Estimates, from a fitted model

# ML-estimated thermal conductivity [W/(cm K)]; ML-estimated average volume per atom [Å³]; ML-estimated highest zone-center phonon frequency [meV]; ML-estimated Hill shear modulus [GPa]
V4SnTe4, 0.0180 23 32 27.2
Pb2IrO4, 0.0193 14.9 81 32.8
Ca4BPr3O10, 0.0141 14.2 120 52
HfMoP, 0.127 15.6 50 125
SnMgAsP, 0.0465 26 43 25.6
Zn2CaV2O8, 0.0182 13.1 110 32.8
Cd2Si, 0.074 22 26 33.3
Sr4DyGa3O10, 0.0181 14.9 95 48.6